Neural-network predictions for possibly hypothetical materials (not first-principles results):

We ran ML-HSE06 on a learned potential's paths on diffusion of interstitial Sr in ordered Sr$_{0.4}$Ca$_{0.6}$O [Cmmm] (ion charge: 2, path: the easiest) and found that its migration barrier E$_{m}$ is 0.75 eV.
When R-3m RbHoO2(10-14) on P63/mmc Ti2GaC(0001) is calculated with ML-r²SCAN+rVV10 (remark: this method failed a lab check), the interfacial work of separation is 1.73 J/m².
When the junction between Ge and GaAs$_{0.625}$P$_{0.375}$, (110) orientation, at the in-plane lattice constant of InP is calculated with ML-HSE06+SOC (remark: this method failed a lab check), the conduction band offset ΔE$_{c}$ (positive if lower in Ge) is 0.19 eV.
When zinc tin gallium oxide glass (Sn/(Zn+Sn+Ga) = 0.27, Ga/(Zn+Sn+Ga) = 0.19) is calculated with ML-r²SCAN+rVV10 (remark: a learned potential made the glass), the modulus of elasticity is 109 GPa.
When silver dissolved at low concentration in tin (Sn) [I4$_{1}$/amd] is calculated with ML-r2SCAN, the impurity solution energy relative to its pure element is 0.42 eV.
We ran ML-r²SCAN+rVV10 on C$_{3}$H$_{10}$N$_{2}$O$_{5}$ [Pna2$_{1}$] and found that its electron effective mass is 7.6 mₑ.
When BaLa2O3Se [P1] is calculated with ML-DD-r²SCANH with spin-orbit coupling, the estimated energy band gap is 4.40 eV.
We ran ML-r²SCAN+rVV10 on the (110) surface of KAg2PSe4 [I-42m] and found that its E$_{vac}$ − E$_{VBM}$ is 4.15 eV.
When Mn$_{4}$Mg$_{3}$S$_{8}$ [C2/m] is calculated with ML-r2SCAN, the G is 41.6 GPa.
We ran ML-r²SCAN+rVV10 with HSE06 band edges on a missing Cs atom in cesium hexachloroselenate (Cs$_{2}$SeCl$_{6}$) [Fm$\bar{3}$m] (remark: further charges may be stable) and found that its charge-state transition level (0/−) referenced to the VBM is 1.02 eV.
When the (100) facet of Ta$_{3}$AlN$_{6}$ [Pna2$_{1}$] (from the bulk band edges) is calculated with ML-r2SCAN, the E$_{vac}$ − E$_{VBM}$ is 6.12 eV.
We ran ML-r²SCAN+U on Pu$_{3}$NaCs$_{2}$O$_{12}$ [R$\bar{3}$m] and found that its hole effective mass is 6.7 mₑ.